# Neural-network predictions

Q: What does ML-r2SCAN give for In and Pd on each other's sites in cubic TiPdCuIn [F4̄3m] (charge: 0)?
A: The total energy change on exchanging the positions of two nearby atoms is 1.1 eV.